Estimates, from a fitted model

# ML-estimated lattice parameter c [Å]; ML-estimated Debye temperature Θ_D [K]; ML-estimated shear modulus [GPa]; ML-estimated formation enthalpy [eV/atom]
hexagonal NbSe<sub>1.86</sub>S<sub>0.14</sub> [P6<sub>3</sub>/mmc]: 16.7 226 27.6 -0.99
tetragonal ScSiY [I4/mmm]: 11.7 399 53 -0.80
Y2NiAl4P1.6Si0.4 [I4/mmm]: 20.1 419 54 -0.89
Ge3Pt8 [R3]: 8.7 226 52 -0.38
Cs2Mg(CO3)2 [R-3m]: 19.4 270 19.3 -2.15
tetragonal Tm<sub>3</sub>Co<sub>29</sub>Ge<sub>4</sub>C<sub>10</sub> [P4/nmm]: 6.1 412 83 -0.19
Ca0.9Sr0.1WO4 [I41/a]: 12.4 333 36.5 -2.79
hexagonal Ba<sub>4</sub>Si<sub>6</sub>Pb<sub>6</sub>Cl<sub>2</sub>O<sub>21</sub> [P6<sub>3</sub>/m]: 7.7 284 29.8 -2.58
tetragonal Ti<sub>5</sub>AlPt<sub>4</sub> [P4<sub>2</sub>/m]: 6.2 284 57 -0.86
BeSiAs2 [I-42d]: 10.2 456 60 -0.29
hexagonal GdFe<sub>2</sub>Si [P6<sub>3</sub>/mmc]: 8.9 356 62 -0.46
hexagonal CeGaBi<sub>4</sub> [P6/mmm]: 8.2 143 20.4 -0.44
tetragonal Ba<sub>3</sub>P<sub>16</sub>Rh<sub>4</sub> [I4/mmm]: 9.3 344 40.8 -0.75
tetragonal BaLaFeCu<sub>0.8</sub>Pd<sub>0.2</sub>O<sub>5.49</sub> [P4/mmm]: 10.2 387 65 -2.40
RbLa2Ti2F2O5 [P4/mmm]: 16.0 371 47.0 -3.46
tetragonal BaPrCuBO<sub>5</sub> [P4bm]: 7.7 406 59 -2.76
tetragonal Li<sub>0.05</sub>Na<sub>1.95</sub>V<sub>2</sub>ZnO<sub>7</sub> [P-42<sub>1</sub>m]: 5.8 358 20.1 -2.29
rhombohedral Tb<sub>3</sub>Cu<sub>9</sub>(OH)<sub>19</sub>Cl<sub>8</sub> [R-3]: 8.4 343 22.9 -1.37
tetragonal CuH<sub>4</sub>NiO<sub>4</sub> [I4<sub>1</sub>/acd]: 8.7 447 31.0 -1.06
hexagonal ErPtTl [P-62m]: 3.95 180 33.8 -0.84
hexagonal Ti<sub>5</sub>Ga<sub>2.13</sub>Ge<sub>0.87</sub> [P6<sub>3</sub>/mcm]: 4.79 430 72 -0.53
tetragonal CsSi<sub>2</sub>Ru<sub>2</sub> [I4/mmm]: 11.9 228 27.1 -0.35
hexagonal K<sub>2</sub>Ga<sub>6</sub>S<sub>6</sub> [P6<sub>3</sub>/m]: 7.5 241 15.9 -1.05
GdGa3Cu2 [P6/mmm]: 5.6 332 55 -0.46
tetragonal Ba<sub>4</sub>Ga<sub>4</sub>SiSe<sub>12</sub> [P-42<sub>1</sub>c]: 9.4 200 18.0 -1.42
trigonal Sr<sub>3</sub>VGa<sub>3</sub>(GeO<sub>7</sub>)<sub>2</sub> [P321]: 4.55 420 42.3 -2.57
rhombohedral CoCl<sub>3</sub> [R-3]: 15.8 242 15.7 -0.86
KInO2 [R-3m]: 19.5 415 53 -1.88
hexagonal BrLaO<sub>3</sub>Ti [P-62c]: 9.5 346 40.1 -3.32
hexagonal NbAsRu [P-62m]: 3.69 345 85 -0.58
tetragonal Yb<sub>0.05</sub>Ho<sub>0.95</sub>Zn<sub>10</sub>Si<sub>2</sub> [P4/nmm]: 8.2 337 47.0 -0.22
tetragonal Ho<sub>2</sub>Zn<sub>2</sub>PtO<sub>7</sub> [P-42<sub>1</sub>m]: 7.3 387 64 -2.45